| formula | space group | case | method | remark | result |
|---|---|---|---|---|---|
| Zr$_{2}$Sc$_{3}$IrPd$_{2}$Au$_{3}$ | Cm | (011) facet | ML-r²SCAN | - | workfunction 3.68 eV |
| Cmcm ZrSi2(010) on Pnma SrV2O6(100) | - | - | ML-r²SCAN+rVV10 with HSE06 band edges | this method failed a lab check | Φ$_{Bn}$ 0.52 eV |
| amorphous TiO$_{2}$–Bi$_{2}$O$_{3}$–Ga$_{2}$O$_{3}$–Ta$_{2}$O$_{5}$ (75 mol% TiO$_{2}$, 11.2 mol% Bi$_{2}$O$_{3}$, 8.8 mol% Ga$_{2}$O$_{3}$, 5 mol% Ta$_{2}$O$_{5}$) | - | - | ML-r²SCAN+rVV10 | a learned potential made the glass | formation energy E$_{f}$ -2.82 eV/atom |
| ScYCu$_{6}$Ga$_{4}$Rh$_{4}$O$_{24}$ | P23 | V$_{Cu}^{0}$, Cu-rich | ML-r²SCAN | - | defect formation enthalpy ΔH$_{f}$ 3.61 eV |
| amorphous SiO$_{2}$–Al$_{2}$O$_{3}$–La$_{2}$O$_{3}$ (74.2 mol% SiO$_{2}$, 22 mol% Al$_{2}$O$_{3}$, 3.8 mol% La$_{2}$O$_{3}$) | - | - | an ML model of a learned potential | - | mass density (ρ) 2.64 g/cm3 |
| PdSiSe$_{3}$ | P42$_{1}$2 | Se$_{i}$ | ML-r²SCAN with HSE06 band edges | further charges may be stable | (1+/0) donor level above the valence band 0.57 eV |
| SiO$_{2}$/HfO$_{2}$ (amorphous, oxide dipole layer with Pr/Ti = 75/25) | - | - | ML-r²SCAN | a learned potential made the glass; this method failed a lab check; the HfO2 is largely crystalline | V$_{t}$ shift -0.460 V |
| amorphous SiO$_{2}$–Al$_{2}$O$_{3}$–TiO$_{2}$ (62.4 mol% SiO$_{2}$, 27.4 mol% Al$_{2}$O$_{3}$, 10.2 mol% TiO$_{2}$) | - | - | ML-r²SCAN | a learned potential made the glass | energy of formation -3.00 eV/atom |
| YMo$_{4}$N$_{5}$ | Pmma | (011) facet | ML-r²SCAN+rVV10 | - | workfunction 4.14 eV |
| MgB$_{4}$ | C2/m | - | ML-r²SCAN | without LO-TO splitting | highest optical phonon frequency at Γ 1183 cm^-1 |
| orthorhombic antiperovskite Sr$_{3}$SiO | - | Pt$_{Sr}$ | ML-HSE06 | further charges may be stable | (0/1-) acceptor level above the valence band 0.21 eV |
| PtSi(101) covered by ScAl$_{3}$N$_{4}$(010) [wurtzite (11-20)], lattice match 2 | - | - | ML-r²SCAN+rVV10 | this method failed a lab check | ideal work of separation (W$_{sep}$) 2.07 J/m2 |
| Mg$_{3}$TeSe$_{2}$ | Imm2 | (310) facet | ML-r²SCAN+rVV10 | - | surface energy σ 0.59 J/m2 |
| TiSi(001)/Cu$_{2}$CdGeS$_{4}$(010) contact | - | - | ML-r²SCAN+rVV10 with HSE06 band edges | this method failed a lab check | Φ$_{Bn}$ 0.61 eV |
| RuSi(100) covered by PdGa(100) | - | - | ML-r²SCAN+rVV10 | this method failed a lab check | ideal work of separation (W$_{sep}$) 2.98 J/m2 |
| CaSi$_{8}$Pb$_{3}$O$_{18}$F$_{4}$ | P1 | - | ML-r²SCAN | - | average electron effective mass 1.56 m_e |
| DyAsTe | Pnma | (101) facet | ML-r²SCAN+rVV10 | 4f levels left out | ionisation energy 4.35 eV |
| RbTe$_{3}$O$_{6}$F | R-3 | - | ML-HSE06 | without LO-TO splitting | highest optical phonon frequency at Γ 794 cm^-1 |
| BaB$_{4}$S$_{4}$ | I4/mcm | (112) facet, from the bulk band edges | ML-HSE06 | - | ionisation energy 5.61 eV |
| CdSb4O9 | P2/c | - | ML-HSE06 | - | predicted band gap E$_{g}$ 3.40 eV |
| In$_{0.6875}$Al$_{0.3125}$As$_{0.9375}$P$_{0.0625}$/AlP$_{0.3125}$Sb$_{0.6875}$ heterojunction on a (001) GaAs substrate | - | - | ML-HSE06 + SOC | this method failed a lab check | barrier height for electrons going from In$_{0.6875}$Al$_{0.3125}$As$_{0.9375}$P$_{0.0625}$ to AlP$_{0.3125}$Sb$_{0.6875}$ 0.11 eV |
| CsGeBrF$_{2}$ | P2$_{1}$/m | - | ML-r²SCAN+rVV10 | - | average electron effective mass 0.91 m_e |
| a-Mg0.5Si0.29Al0.12Ti0.09O0.86N0.386 | - | - | an ML model of a learned potential | - | mass density (ρ) 2.95 g/cm3 |
| FeF$_{3}$ | P312 | - | ML-r²SCAN+U+rVV10 and HSE06 | - | optical permittivity ε$_{opt}$ 2.51 |
| ordered SnSe$_{1.5}$Te$_{0.5}$ | R-3 | Se$_{Sn}$ | ML-HSE06 | further charges may be stable | (0/1-) acceptor level above the valence band 0.93 eV |
| HfTe$_{2}$–single-layer MoSSe (S side down) interface | - | - | ML-r²SCAN+rVV10 | - | W$_{ad}$ (unrelaxed) 0.26 J/m2 |
| NaMoRe$_{2}$O$_{6}$ | P6$_{3}$/mcm | - | ML-r²SCAN | - | formation energy per atom -1.71 eV/atom |
| BiSbO$_{2}$S | P2$_{1}$/c | - | ML-DD-r²SCANH with spin-orbit coupling | - | predicted band gap E$_{g}$ 2.34 eV |
| AgCu3Se2 | C2/m | - | ML-HSE06 | - | predicted band gap E$_{g}$ 0.50 eV |
| Ni5GeB | P4/mmm | (112) surface | ML-r²SCAN | - | workfunction 4.89 eV |
| AgNbO3 | Cmme | neutral O vacancy, O-rich | ML-r²SCAN | - | defect formation enthalpy ΔH$_{f}$ 3.67 eV |
| SrMg$_{2}$P$_{2}$ | P-3m1 | (0001) facet | ML-r²SCAN+rVV10 | - | ionisation energy 4.05 eV |